Estimates from a network trained on simulations for known or invented materials (not simulated directly):

- YIn5Ga3Ir10 (P4/mmm): ML-r2SCAN plasma frequency ωp 4.5 eV
- amorphous SiO2/HfO2 gate stack with 50% Al–50% Sm oxide dipole layer: ML-r2SCAN (remark: a learned potential made the glass; this method failed a lab check; the HfO2 is largely crystalline) threshold voltage shift ΔVth -0.25 V
- Sr2ScRhO6 (P63/mmc), (10-10) surface: ML-r2SCAN electron work function 4.2 eV
- V3Pd deposited on Si(100): ML-r2SCAN interfacial energy γ 0.2 J m⁻²
- interface between Al(001) and Al2SiO5(101): ML-r²SCAN+rVV10 (remark: this method failed a lab check) work of separation 0.7 J m⁻²
- CsK2OBr (P4/mmm): ML-r²SCAN+rVV10 hole mass 1.3 m₀
- PdSn deposited on AlN(0001): ML-r2SCAN interfacial energy γ 2.2 J m⁻²
- P-3m1 PtSe2(0001)/I4/mmm Ba2PbO4(001) interface: ML-r²SCAN+rVV10 with HSE06 band edges (remark: this method failed a lab check) Ec − EF at the interface 1.2 eV
- Cl impurity in Ag at T = 600 K: ML-r2SCAN Gibbs free energy of grain boundary segregation -0.5 eV
- PbBa(SO3)2 (P2_1/m): ML-HSE06 estimated energy band gap 5.1 eV
- CaW6O12 (10-11) (R-3): ML-r2SCAN ionisation energy 5.2 eV
- ScIn3O3 (Cm): ML-r2SCAN estimated energy band gap 0.0 eV
- Pmc2_1 AlGaN2(100) [wurtzite (11-20)]/Pnma Sb2S3(100) heterojunction: ML-r²SCAN+rVV10 with HSE06 band edges valence band lineup (film measured from the substrate) -1.0 eV
- Zr2CoCuZn (P2_1/m): ML-r2SCAN shear modulus G 39 GPa
- La2CuSbS5 (Cmc21): ML-r2SCAN compression modulus 67 GPa
- AgGa4Bi (C2/m): ML-r2SCAN plasma frequency ωp 5.8 eV